## Pnma CuSbS2(100) on C2/m SrBi2O4(100)
ML-r2SCAN+rVV10 with HSE06 band edges results
valence-band offset (CuSbS2 minus SrBi2O4): 1.37 eV

## GaO3Sc (space group P6_3cm, #185), O vacancy migration, ion charge: -2, path: the easiest
ML-r2SCAN on a learned potential's paths results
migration energy ΔE_m: 0.93 eV

## Ge3Zr(041) (space group Cmcm, #63)
ML-r2SCAN results
ΔE_ads(H2O) at the r²SCAN level: -0.55 eV

## amorphous germanium scandium oxynitride (Ge0.67Sc0.33O1.202N0.422)
ML-r2SCAN+rVV10 results
remark: a learned potential made the glass
density: 4.36 g/cm3

## Li12In2Sb3As3 (space group P41212)
ML-r2SCAN results
shear modulus of elasticity: 27.8 GPa

## Zn2TeSe (space group P-4m2), Li on Zn's site
ML-r2SCAN+rVV10 with HSE06 band edges results
remark: further charges may be stable
(0/−1) charge transition level above the VBM: 0.05 eV

## Cu2La2O5 (space group P-1, #2)
ML-r2SCAN results
effective mass of a hole (m*_h): 3.5 mₑ

## Pd(001) on Al2O3(100) (β-gallia structure)
ML-r2SCAN+rVV10 with HSE06 band edges results
Schottky barrier to the conduction band: 3.07 eV

## film of Mg2Er on silicon(111), with Hf segregation
ML-r2SCAN with HSE06 band edges results
remark: this method failed a lab check; 4f levels left out
Schottky barrier to the conduction band: 0.26 eV

## C7H14N2O4 (space group Pm, #6)
ML-r2SCAN+rVV10 results
shear modulus of elasticity: 8.1 GPa

## AgRb2S5SeV(01-12) (space group R-3m, #166)
ML-r2SCAN results
surface energy σ: 0.15 J m-2

## a-SiO2/(B,V)O_x/a-HfO2 (B:V = 50:50 in the interlayer)
ML-r2SCAN results
remark: a learned potential made the glass; this method failed a lab check; the HfO2 is largely crystalline
ΔV_th: -0.195 V

## LaCo2SnSb (space group P4/nmm)
ML-r2SCAN results
Drude plasma energy ħΩ_p: 2.83 eV

## monolayer ZrSe2 on Pt3Sn(111)
ML-r2SCAN+rVV10 results
ideal work of separation (unrelaxed): 0.99 J m-2

## CdS (space group F-43m), C on Cd's site
ML-r2SCAN with HSE06 band edges results
remark: further charges may be stable
(0/−1) charge transition level above the VBM: 2.31 eV

## Al0.8125In0.1875As/In0.25Al0.75As0.25P0.75 heterojunction, pseudomorphic on GaAs(001)
ML-HSE06 with spin–orbit coupling results
remark: this method failed a lab check
conduction-band offset (In0.25Al0.75As0.25P0.75 minus In0.1875Al0.8125As): -0.17 eV

## LiNb4S8 (space group R3m, #160)
ML-r2SCAN+rVV10 results
Drude plasma energy ħΩ_p: 1.67 eV

## Ba3Mg3Sr2 (space group Immm, #71)
ML-r2SCAN results
formation energy: -0.01 eV/atom

## Br4Li2Mg (space group Cmmm, #65), point defect Se(Br)
ML-r2SCAN with HSE06 band edges results
remark: further charges may be stable
(+1/0) charge transition level above the VBM: 1.49 eV

## Lu2Mo3O12 (space group C2/c, #15)
ML-r2SCAN results
static ε_r: 12.7

## CuCrO4 (space group P-1), (101) surface, from the bulk band edges
ML-HSE06 results
valence band maximum below the vacuum level: 8.69 eV

## a-In0.53S0.47
ML-r2SCAN with HSE06's shift results
remark: a learned potential made the glass; this method failed a lab check
estimated Tauc band gap: 0.81 eV

## crystalline AgTiC2 on amorphous HfO2
ML-r2SCAN results
remark: a learned potential made the glass
work of separation W_sep without relaxation: 1.82 J m-2

## RhSSn (space group Pmn2_1, #31)
ML-r2SCAN results
estimated electronic band gap: 0.00 eV